Y2Co3Sb4 in No. 115
functional: ML-DFT (r2SCAN)
degree of spin polarization of the current: 31 %

Ca3Np2ZrC6 in C2/m
functional: ML-DFT (r2SCAN)
degree of spin polarization of the current: -1 %

NbW3Co8 in No. 156
functional: ML-DFT (r2SCAN)
degree of spin polarization of the current: 11 %

HfVTe4 in P2/m
functional: ML-DFT (r2SCAN)
degree of spin polarization of the current: -18 %

V6Ni9Sn4Pt5 in No. 160
functional: ML-DFT (r2SCAN)
degree of spin polarization of the current: 21 %

ZnIr8Au3 in P-1
functional: ML-DFT (r2SCAN)
degree of spin polarization of the current: 9 %

Sr8AgCu3 in No. 166
functional: ML-r2SCAN+rVV10
degree of spin polarization of the current: -5 %

Ag3Ni2O4 in No. 194
functional: ML-r2SCAN+U
degree of spin polarization of the current: 92 %

Mn4Sn2N in No. 11
functional: ML-DFT (r2SCAN)
degree of spin polarization of the current: 15 %

ScPbHfFe in P4mm
functional: ML-DFT (r2SCAN)
degree of spin polarization of the current: 36 %

Nb4Ga4CuSb4Ru3 in No. 225
functional: ML-DFT (r2SCAN)
degree of spin polarization of the current: 9 %

Cs2Ca24In6Ga14Ir3 in No. 14
functional: ML-DFT (r2SCAN)
degree of spin polarization of the current: 0 %

Fe6Ir2Pd6Ru in No. 12
functional: ML-DFT (r2SCAN)
degree of spin polarization of the current: 49 %

Mg2Mn3AlSe8 in No. 119
functional: ML-DFT (r2SCAN)
degree of spin polarization of the current: 100 %

Gd2Co7Sb3 in No. 191
functional: ML-DFT (r2SCAN)
degree of spin polarization of the current: 35 %

La8Zn3CdCu4Se20 in P-6m2
functional: ML-DFT (r2SCAN)
degree of spin polarization of the current: -13 %

Ce4OsI3Br2 in No. 12
functional: ML-r2SCAN+U+rVV10
degree of spin polarization of the current: -24 %

RhPd8Cu2 in C2/m
functional: ML-DFT (r2SCAN)
degree of spin polarization of the current: 32 %

Mn3Pd12O in No. 123
functional: ML-DFT (r2SCAN)
degree of spin polarization of the current: 18 %

Pd3Ir12Cu in No. 123
functional: ML-DFT (r2SCAN)
degree of spin polarization of the current: 1 %

Gd3ZnAu3 in No. 12
functional: ML-DFT (r2SCAN)
degree of spin polarization of the current: -1 %

Ca2Zn2Co5Ag3F24 in No. 72
functional: ML-r2SCAN+U
degree of spin polarization of the current: -14 %

HMnVSe4 in No. 74
functional: ML-DFT (r2SCAN)
degree of spin polarization of the current: 92 %

Cu5Au6Zn in No. 71
functional: ML-DFT (r2SCAN)
degree of spin polarization of the current: 22 %